Estimates from a network trained on simulations for real and hypothetical materials (not first-principles results):

ML-r2SCAN with HSE06 band edges gives HfRh on ZnS(001) (remark: this method failed a lab check) an electron barrier of 0.93 eV.
ML-r2SCAN+U gives the (010) surface of BiGaO3 [Cc] an ionization potential of 6.45 eV.
ML-r2SCAN+rVV10 gives Ba1 Ge1 Te2 [R3] (300 K) an isotopically pure lattice thermal conductivity of 0.55 W/(m K).
ML-r2SCAN+U gives the (010) face of Ba4 Cr2 Ga1 O13 Ta1 [Cmmm] a surface energy of 0.69 J/m².